ML-r²SCAN predicts that Rb<sub>4</sub>GeSiO<sub>6</sub> (Cm) (remark: without LO-TO splitting) has a highest zone-center phonon of 951 cm⁻¹.

ML-r²SCAN gives YCuAl (P-62m) (remark: without LO-TO splitting) a highest zone-center phonon of 283 cm⁻¹.

ML-r²SCAN predicts that AlMoO4F (C2/m) (remark: without LO-TO splitting) has a highest zone-center phonon of 1043 cm⁻¹.

ML-r²SCAN gives Zn<sub>2</sub>Be<sub>5</sub>O<sub>7</sub> (C2) (remark: without LO-TO splitting) a highest zone-center phonon of 861 cm⁻¹.

ML-r²SCAN predicts that YbAl<sub>3</sub>C<sub>4</sub> (Cm) (remark: without LO-TO splitting) has a highest zone-center phonon of 1222 cm⁻¹.

ML-r²SCAN predicts that MgZn<sub>3</sub>O<sub>4</sub> (I4/mmm) (remark: without LO-TO splitting) has a highest zone-center phonon of 500 cm⁻¹.

ML-r²SCAN predicts that orthorhombic bismuth metasilicate (Cmc2<sub>1</sub>) (remark: without LO-TO splitting) has a highest zone-center phonon of 1023 cm⁻¹.

ML-r2SCAN+rVV10 gives Mg<sub>3</sub>In<sub>2</sub>As<sub>4</sub> (Cc) (remark: without LO-TO splitting) a highest zone-center phonon of 302 cm⁻¹.